Compound & Space group & System & Method & Remark & Result \\
\hline
monoclinic Al4In3CuSiGeN10 & #7 & - & ML-r2SCAN & - & mean electron effective mass 0.29 electron masses \\
trigonal CoH42C24O9 & #143 & - & ML-r2SCAN+rVV10 & - & mean electron effective mass 34 electron masses \\
RhAs/CdSe (10-10) & - & - & ML-r2SCAN with HSE06 band edges & this method failed a lab check & electron barrier 0.12 eV \\
Ba (110)/ReB2 (11−20) (rhenium diboride structure) & - & - & ML-r2SCAN+rVV10 & this method failed a lab check & work of separation 2.54 J/m² \\
monoclinic Sr2CaWO6 & - & (10-1) face, from the bulk band edges & ML-r2SCAN & - & ionization potential 6.33 eV \\
orthorhombic Rb2GaAlSe4 & #70 & - & ML-r2SCAN+rVV10 & - & hole mass 1.46 m_e \\
triclinic Sm9LuH26OsPd3 & #2 & - & ML-r2SCAN & - & static dielectric constant 19.6 \\
tetragonal BaPt2P2 & #139 & - & ML-r2SCAN & without LO-TO splitting & highest zone-center phonon frequency 354 cm⁻¹ \\
rhombohedral SrCa2V2O8 & #166 & - & ML-r2SCAN & - & formation energy -3.12 eV per atom \\
film of KMgF3 (110) on InAs (110) & - & - & ML-r2SCAN+rVV10 with HSE06 band edges & - & valence offset (film less substrate) -6.03 eV \\
a-Zr0.32Ta0.02Se0.66 & - & - & ML-r2SCAN & a learned potential made the glass & static dielectric constant 21.1 \\
cubic BaAg2GeSe4 & #217 & - & ML-r2SCAN & - & mean electron effective mass 0.224 electron masses \\
Ir3La/SiO2 interface & - & - & ML-r2SCAN & a learned potential made the glass; this method failed a lab check & effective work function 3.45 eV \\
bilayer V2Te3 & - & - & ML-r2SCAN+rVV10 & this method failed a lab check & work of separation 0.343 J/m² \\
Ag4ScGa3(SO4)8 & C2/m & - & ML-r2SCAN & - & hole mass 15.1 m_e \\
rhombohedral NiPdF4 & #167 & - & ML-HSE06 & - & predicted band gap 3.59 eV \\
monoclinic Ni3S4 (trinickel tetrasulfide) & #12 & (10-1) face & ML-r2SCAN & - & work function 5.64 eV \\
rhombohedral AgAlO2 (silver aluminium oxide) & #166 & interstitial Ag diffusion, ion charge: 1, path: the easiest & ML-r2SCAN on a learned potential's paths & - & migration barrier 0.13 eV \\
a-In0.2Te0.17Se0.63 & - & - & ML-r2SCAN+rVV10 & a learned potential made the glass & density 5.21 g/cm³ \\
a-Ge0.22As0.52Se0.22S0.04 & - & - & an ML model of a learned potential & - & density 4.49 g/cm³ \\
a-As0.52Se0.48 & - & - & ML-r2SCAN & a learned potential made the glass & static dielectric constant 11.7 \\
film of HgCdTe2 (100) [zincblende (110)] on BaSnO3 (100) & - & - & ML-r2SCAN+rVV10 with HSE06 band edges & - & valence offset (film less substrate) 2.40 eV \\
monolayer BiOBr on TaSe2 & - & - & ML-r2SCAN+rVV10 & - & unrelaxed work of separation 0.23 J/m² \\
triclinic C3H9IN6O & #2 & - & ML-HSE06 & - & predicted band gap 4.66 eV \\
trigonal CaCo2N2 & #164 & - & ML-r2SCAN & - & shear modulus 79 GPa \\
monoclinic ordered Zr0.25Ti0.75O2 & #4 & (102) face & ML-r2SCAN & - & ionization potential 7.56 eV \\
monoclinic Be4P6N12S & #6 & C at the N position & ML-r2SCAN with HSE06 band edges & further charges may be stable & transition level above valence band (0/-1) 2.24 eV \\
Ru(Tc) alloy at 900 K & - & - & ML-r2SCAN & - & free energy of segregation to grain boundaries -0.10 eV \\
Ca3Cu4Fe2Ge2 & Immm & - & ML-PBEsol & - & resistivity at 300 K 54 μΩ cm \\
junction between β-AlxIn1−xGaO3 (x = 0.5) and β-Al0.25In0.25Ga1.5O3 on β-In0.25Ga1.75O3(010) & - & - & an ML model of a dielectric-dependent hybrid with spin–orbit coupling & this method failed a lab check & hole barrier from the first layer into the second 0.16 eV \\
rhombohedral Cu2HfI6 & #148 & - & ML-r2SCAN+rVV10 & - & mean electron effective mass 1.25 electron masses \\
orthorhombic SrRuGeSi2O9 & #40 & - & ML-r2SCAN & - & bulk modulus 123 GPa \\